compound, symmetry, method, predicted minimum direct band gap [eV]
WCs2Br4F2, C2/m, ML-HSE06, 1.93
HfLu2SiO7, P2_13, ML-r2SCAN+U, 5.23
Cd2Sb3F, C2/c, ML-r2SCAN+rVV10, 0.91
BiN3Se4Cl4, P-1, ML-r2SCAN+rVV10, 1.96
Li3K2P3O10, P2_1, ML-HSE06, 7.03
ordered Zn0.2Mg0.8CN2, P4_2/mmc, ML-r2SCANh, 4.43
ZnNa2Po2, Ibam, ML-r2SCAN+rVV10, 1.29
AgC3O2N4H3, P-1, ML-HSE06, 4.62
AuZn2Ca2P3, P6_3/mmc, ML-r²SCAN, 0.35
UMg3Li2Te2S4, P-3, ML-r²SCAN, 0.73
CoCuAc2O6, C2/m, ML-r2SCAN+U, 0.93
Bi2TiO5, C2/c, ML-HSE06, 3.89